Output of a DFT surrogate for materials that may not exist (not simulated directly).

ML-HSE06 hybrid DFT run on ScCe3La2Sb3Se6 [P4/nmm, tetragonal] finished: predicted band gap Eg = 0.0 eV
ML-HSE06 hybrid DFT run on AlMgGeN3 [P2_1, monoclinic] finished: predicted band gap Eg = 4.6 eV
ML-HSE06 hybrid DFT run on Cs3K2Np10Ta5O35 [P-1] finished: predicted band gap Eg = 2.5 eV
ML-HSE06 hybrid DFT run on Ni2VSe3 [P21/m] finished: predicted band gap Eg = 0.0 eV
ML-HSE06 hybrid DFT run on TaAl6Sn2PPb4O21 [P-1, triclinic] finished: predicted band gap Eg = 3.9 eV
ML-HSE06 hybrid DFT run on MnPrCsSe3 [Cmcm, orthorhombic] (remark: 4f levels left out) finished: predicted band gap Eg = 2.9 eV
ML-HSE06 hybrid DFT run on YSiTe3 [Cmcm, orthorhombic] finished: predicted band gap Eg = 0.7 eV
ML-HSE06 hybrid DFT run on NaTlBr2 [R3] finished: predicted band gap Eg = 3.8 eV
ML-G0W0 with spin-orbit coupling run on PbZr2Ca3O9 [R3c, rhombohedral] finished: predicted band gap Eg = 4.3 eV
ML-HSE06 hybrid DFT run on BiNaFr2Br6 [Fm-3m, cubic] finished: predicted band gap Eg = 3.9 eV
ML-HSE06 hybrid DFT run on K8O5N9SF [P1, triclinic] finished: predicted band gap Eg = 3.7 eV
ML-HSE06 hybrid DFT run on Al2In4S6I3F3 [P-1] finished: predicted band gap Eg = 2.4 eV
ML-HSE06 hybrid DFT run on ZrAgS2F [P2_1/m, monoclinic] finished: predicted band gap Eg = 2.0 eV
ML-HSE06 hybrid DFT run on Rb2TeO2 [Cmc21] finished: predicted band gap Eg = 3.1 eV
ML-HSE06 hybrid DFT run on Sr3MgO8 [R-3, rhombohedral] finished: predicted band gap Eg = 5.1 eV
ML-HSE06 with spin-orbit coupling run on PbTiO3 [Amm2] finished: predicted band gap Eg = 3.0 eV